Properties predicted by machine learning for possibly hypothetical materials (not calculations).

Crystal, Space group, System, Theory, Remark, Result
Cu2C4N2H4SI2, "P-1, No. 2", -, ML-r²SCAN+rVV10, -, average electron effective mass 4 m_0
As2 S3, "R-3m, No. 166", "neutral V_S defect, under sulfur-rich conditions", ML-DFT (r2SCAN), -, formation energy 0.9 eV
K0.5Na0.5NbO3/AgTa0.25Sb0.75O3 on YScO3(001), -, -, an ML model of a dielectric-dependent hybrid+SOC, this method failed a lab check, conduction band lineup (AgTa0.25Sb0.75O3 measured from K0.5Na0.5NbO3) -0.4 eV
ZrCo2B2N, I4/mmm, -, ML-DFT (PBEsol), -, ΔH_f -0.9 eV atom⁻¹